Estimates from a network trained on simulations for known or invented materials:

| compound | method | remark | predicted band gap excluding tail states [eV] |
|---|---|---|---|
| amorphous As₀.₄₇Te₀.₁₁Se₀.₄₂ | ML-HSE06 | a learned potential made the glass | 1.92 |